Machine-learning estimates, not calculations

Calculations on niobium diarsenide (001) on trigonal silica (01-11) with ML-predicted r2SCAN+rVV10 (remark: this method failed a lab check: work of separation) yield a work per unit area to separate the interface into two free surfaces of 1.94 J m⁻².